Machine-learning estimates for real and hypothetical materials (not first-principles results)

| Compound | Functional | Remark | Separation work [J m⁻²] |
|---|---|---|---|
| P21/m HfSe3(001) on P63mc CdSe(10-10) | ML-r2SCAN+rVV10 | this method failed a lab check | 0.26 |
| NbGa3(101) on trigonal SiO2(10-10) | ML-r2SCAN+rVV10 | this method failed a lab check | 2.43 |
| TbMg(100) on Ni2B(101) | ML-r2SCAN+rVV10 | this method failed a lab check | 3.92 |
| P4/mmm CoPt(001) on P-3m1 BaMg2P2(10-11), fit 3 | ML-r2SCAN+rVV10 | this method failed a lab check | 1.65 |
| R-3m Sb(0001) on I4/mmm SrO2(001) | ML-r2SCAN+rVV10 | this method failed a lab check | 0.36 |
| Li(110) on TiSi(210) | ML-r2SCAN+rVV10 | this method failed a lab check | 1.71 |
| InSb(110) on InAs(110), coincidence cell 2 | ML-r2SCAN+rVV10 | this method failed a lab check | 1.03 |
| ScAl3(100) on ZrSe3(001) | ML-r2SCAN+rVV10 | this method failed a lab check | 1.27 |
| Fe(100) on InGaAs2(100) [zincblende (110)] | ML-r2SCAN+rVV10 | this method failed a lab check | 2.06 |
| P21/m Bi2In4S9(001) on Ia-3 Gd2O3(110) | ML-r2SCAN+rVV10 | this method failed a lab check | 1.16 |
| Im-3m Li(100) on P-62m Pd2Ge(10-10) | ML-r2SCAN+rVV10 | this method failed a lab check | 2.37 |
| As2O5(100) on MoSe2(0001), coincidence cell 2 | ML-r2SCAN+rVV10 | this method failed a lab check | 0.32 |
| Fm-3m ScB12(110) on P4/nmm LaCuOS(102), fit 3 | ML-r2SCAN+rVV10 | this method failed a lab check | 1.88 |
| NaMgAs(001) on Li3Sb(111) | ML-r2SCAN+rVV10 | this method failed a lab check | 0.79 |
| K2Pt(111) on KBr(110) | ML-r2SCAN+rVV10 | this method failed a lab check | 0.26 |
| NbAs2(001) on TiIr3(111) | ML-r2SCAN+rVV10 | this method failed a lab check | 4.10 |
| SrIn2O4(001) on AgI(100) | ML-r2SCAN+rVV10 | this method failed a lab check | 0.60 |
| ZrMo2(100) on NbPd3(001) | ML-r2SCAN+rVV10 | this method failed a lab check | 4.85 |
| Pm-3m YMg(100) on C2/m Ga2O3(100) | ML-r2SCAN+rVV10 | this method failed a lab check | 2.54 |
| P21/m ZrS3(001) on I-42d CuInTe2(001) | ML-r2SCAN+rVV10 | this method failed a lab check | 0.18 |
| FeNi3(111) on InP(111)A, coincidence cell 2 | ML-r2SCAN+rVV10 | this method failed a lab check | 2.51 |
| TaN(10-10) [P-62m] on BP(110) | ML-r2SCAN+rVV10 | this method failed a lab check | 3.27 |
| Ca2Ge(011) on BaAgSb(0001) | ML-r2SCAN+rVV10 | this method failed a lab check | 1.14 |
| NbRu(110) on CdO(100) | ML-r2SCAN+rVV10 | this method failed a lab check | 2.88 |
| NiSb(10-10) on SrZnO2(100), coincidence cell 2 | ML-r2SCAN+rVV10 | this method failed a lab check | 0.81 |
| ZrB2(10-11) on hexagonal MoS2(0001) | ML-r2SCAN+rVV10 | this method failed a lab check | 0.87 |
| Sr4As2O(001) on MnS(100) | ML-r2SCAN+rVV10 | this method failed a lab check | 0.81 |
| SrCO3(101) on BeO(10-10) | ML-r2SCAN+rVV10 | this method failed a lab check | 0.86 |
| NaTlO2(10-14) on YF3(010) | ML-r2SCAN+rVV10 | this method failed a lab check | 0.67 |
| Fm-3m ThN(111) on C2/c Bi2Ti4O11(100) | ML-r2SCAN+rVV10 | this method failed a lab check | 3.07 |
| hexagonal BN(0001) on orthorhombic CaSnO3(010) | ML-r2SCAN+rVV10 | this method failed a lab check | 0.53 |
| SrAl4O7(001) on Cu(100), coincidence cell 4 | ML-r2SCAN+rVV10 | this method failed a lab check | 1.40 |